At the ML-r2SCAN level, CoV3(PO4)6 [R3] shows a hole effective mass m_h* of 12 m_0.

At the ML-r2SCAN level, LiCaSb [Pnma] shows a formation energy per atom of -1.1 eV per atom.